Output of a DFT surrogate for known or invented materials (not simulated directly)

We ran ML-r²SCAN with HSE06 band edges on Si(110) covered by ZrOs, with Se segregated at the interface (remark: this method failed a lab check) and found that its φ_Bn is 0.27 eV.

When PdSn4 on InAlP2(001) is calculated with ML-r²SCAN with HSE06 band edges (remark: this method failed a lab check), the φ_Bn is 1.18 eV.

We ran ML-r²SCAN with HSE06 band edges on ZrOs2 on c-BN(001) (remark: this method failed a lab check) and found that its φ_Bn is 3.61 eV.

When GaSb(110) covered by ScNi2Ga is calculated with ML-r²SCAN with HSE06 band edges (remark: this method failed a lab check), the φ_Bn is 0.12 eV.

When 6H-SiC(000-1) covered by TiOs is calculated with ML-r²SCAN with HSE06 band edges (remark: this method failed a lab check), the φ_Bn is 1.49 eV.

We ran ML-r²SCAN with HSE06 band edges on AlGaAs2(110) covered by VGe2 (remark: this method failed a lab check) and found that its φ_Bn is 0.92 eV.

We ran ML-r²SCAN with HSE06 band edges on c-BN(001) covered by ScB2 (remark: this method failed a lab check) and found that its φ_Bn is 2.70 eV.

When ZnO(10-10) covered by PdCoO2 is calculated with ML-r²SCAN with HSE06 band edges (remark: this method failed a lab check), the φ_Bn is 1.22 eV.

When 3C-SiC(001) covered by ScRh is calculated with ML-r²SCAN with HSE06 band edges (remark: this method failed a lab check), the φ_Bn is 0.45 eV.

When VPd3 on AlGaN2(000-1) is calculated with ML-r²SCAN with HSE06 band edges (remark: this method failed a lab check), the φ_Bn is 2.38 eV.

When 3C-SiC(001) covered by WRh3 is calculated with ML-r²SCAN with HSE06 band edges (remark: this method failed a lab check), the φ_Bn is 0.76 eV.

When AlGaN2(0001) covered by TiZn3 is calculated with ML-r²SCAN with HSE06 band edges (remark: this method failed a lab check), the φ_Bn is 1.06 eV.